Surrogate-model predictions

Compound	Symmetry	Case	Theory	Remark	Result
α-Al2O3	-	Fe substituting for Al beside substitutional Cd on the Al sublattice	ML-HSE06	shallow levels aren't counted	energy of the +1/0 transition below the conduction band bottom 7.14 eV
SiGe, ordered as zinc blende (the real alloy is random)	-	substitutional Ga on the Ge site paired with one H atom in an interstitial position at nearest-neighbour distance	estimated HSE06	shallow levels aren't counted	CBM-referenced depth of ε(0/-2) 0.06 eV
bixbyite In2O3	-	O vacancy beside Be substituting for In	ML-predicted HSE06	shallow levels aren't counted	E_C − ε(+2/+1) 2.08 eV
2H-MoS2	-	Ag atom occupying a Mo site paired with Ga replacing a Mo atom	ML-predicted HSE06	shallow levels aren't counted	transition level below conduction band (-2/-3) 0.5 eV
MgO	Fm-3m	1NN complex of In at a site normally held by Mg with a single I atom replacing O	estimated HSE06	shallow levels aren't counted	0/-1 level below the conduction band minimum 0.16 eV
diamond-cubic Ge	Fd-3m	Pd-on-Ge substitution next to Bi substituting for Ge	estimated HSE06	shallow levels aren't counted	CBM-referenced depth of ε(+1/0) 0.6 eV
cubic BN	-	nearest-neighbor pair of chlorine in place of one nitrogen atom and chlorine replacing a nitrogen atom	ML-predicted HSE06	shallow levels aren't counted	CBM-referenced depth of ε(+1/0) 0.76 eV
wurtzite GaN	-	F interstitial paired with interstitial Li	ML-HSE06	shallow levels aren't counted	transition level below conduction band (+2/0) 2.92 eV
hafnon, HfSiO4	-	F interstitial and N at a site normally held by O on neighbouring sites	ML-predicted HSE06	shallow levels aren't counted	CBM-referenced depth of ε(0/-1) 4.15 eV
monoclinic ZrO2	-	F_i-O_i pair	ML-estimated HSE06	shallow levels aren't counted	E_C − ε(-1/-3) 2.61 eV
wurtzite ZnO	-	niobium in place of one zinc atom next to a hydrogen interstitial	surrogate HSE06	shallow levels aren't counted	depth of the +3/+2 level below the CBM 1.01 eV
zinc-blende ZnSe	F-43m	Sr on Zn's site next to interstitial Ni	ML-HSE06	shallow levels aren't counted	ε(+1/0) measured down from the conduction band edge 1.36 eV
Hf0.5Zr0.5O2 in hafnia's polar orthorhombic form, with Hf and Zr in alternate (001) planes	-	Li on Zr's site next to interstitial Mn	ML-estimated HSE06	shallow levels aren't counted	-3/-4 level below the conduction band minimum 0.33 eV
zinc-blende GaAs	-	complex of a Ba_Ga substitution and Hf on the Ga site	ML-HSE06	shallow levels aren't counted	+1/0 thermodynamic level below the CBM 1.21 eV
rutile SnO2	P42/mnm	S_O-Y_Sn complex	estimated HSE06	shallow levels aren't counted	transition level below conduction band (+6/+5) 2.82 eV
anatase TiO2	-	1NN complex of the Ni interstitial with the Li_Ti substitutional defect	ML-HSE06	shallow levels aren't counted	ε(+1/-1) measured down from the conduction band edge 2.31 eV
β-Ga2O3	-	interstitial Ni atom and Zn occupying one Ga site side by side	ML-estimated HSE06	shallow levels aren't counted	CBM-referenced depth of ε(+1/0) 1.16 eV
diamond (carbon)	-	pair made of Ga on a lattice site and vanadium on a lattice site	estimated HSE06	shallow levels aren't counted	transition level ε(-1/-2) measured down from the CBM 0.21 eV
quartz-type GeO2	-	Sb-on-Ge substitution with P substituting for Ge as its nearest neighbour	ML-predicted HSE06	shallow levels aren't counted	0/-1 level below the conduction band minimum 0 eV
m-HfO2	-	In on Hf's site next to Nb on Hf's site	ML-estimated HSE06	shallow levels aren't counted	0/-1 level below the conduction band minimum 1.67 eV
bixbyite Y2O3	-	C_O-Na_i complex	ML-predicted HSE06	shallow levels aren't counted	transition level below conduction band (+7/+5) 3.74 eV
InGaZnO4	P2/m	Ge_Zn-Mn_Ga complex, an ordered alloy	ML-predicted HSE06	shallow levels aren't counted	E_C − ε(+3/+2) 2.52 eV
silicon	-	extra Fe atom between lattice sites immediately neighbouring substitutional As on the Si site	ML-predicted HSE06	shallow levels aren't counted	+1/0 level below the conduction band minimum 0.09 eV
hexagonal La2O3	P-3m1	C on La's site next to interstitial vanadium (V, which isn't a vacancy)	ML-predicted HSE06	shallow levels aren't counted	transition level below conduction band (-3/-4) 0.89 eV